Formula; Space group; Theory; C44 [GPa]
BIr3La; No. 160; ML-DFT-r2SCAN; 64.6
CrGaPt6; No. 123; ML-DFT-r2SCAN; 100.9
CaCuNi14O16; No. 47; ML-DFT-r2SCAN; 91.4
Al3Hf2Pd; No. 194; ML-DFT-r2SCAN; 89.8